Approximate values from a learned model:

At the ML-r²SCAN level, the neutral point defect V(N) in orthorhombic Er3MoN (Pnma) (remark: 4f moments left out) shows a change of the net moment by a vacancy of 0.00 μB.
At the ML-r²SCAN+U level, monoclinic Ca3Mn2Si4O14 (C2/c) shows a vibrational free energy (50 K) of 84 meV/atom.
According to ML-r²SCAN with HSE06 band edges, the point defect Br(O) in orthorhombic B2SnO5 (Cmcm) (in the growth that favours it most) (remark: further charges may be stable) has a formation energy with Fermi level at valence band top (charge +1) of -0.5 eV.
At the ML-r²SCAN+U level, a (010)-oriented surface of monoclinic Sr2MgMn3TeO10 (Cc) shows a filled surface states above valence top of 0.27 eV.
According to ML-r²SCAN, orthorhombic Ca12TaAg2Pt2 (Amm2) has an elastic constant (C33) of 46 GPa.
At the ML-r²SCAN+rVV10 level, RbGeSe3 (P-1) shows a predicted least direct gap of 1.6 eV.
At the ML-r²SCAN+U level, rhombohedral Sr2CoTeO6 (R3) shows a vibrational free energy (200 K) of 46 meV/atom.
At the ML-r²SCAN level, monoclinic Mg8Mn8O21 (Pm) shows a mean field temperature of 277 K.